Estimates, from a fitted model

# ML-estimated highest phonon frequency [cm⁻¹]; ML-estimated volume per atom [Å³]; ML-estimated compression modulus [gigapascals]; ML-estimated total thermal conductivity [W/(m K)]; ML-estimated Debye temperature Θ_D [K]
RbPH4N2O2 | 2841 11.58 23.0 1.10 329
AlN₃O₉ | 1725 13.36 17.4 2.79 322
Ba₂SrWO₆ | 820 15.76 112 1.56 304
Eu₂MnNiO₆ | 633 11.06 170 3.45 414
Bi₃Mn₃O₁₁ | 689 11.94 118 2.01 372
HfNb2O7 [Pa-3] | 985 15.62 99 3.54 381
Na₃TaTe₈ | 209 31.1 22.0 0.77 157
BaNa₂NiAg | 228 30.2 20.7 21.8 163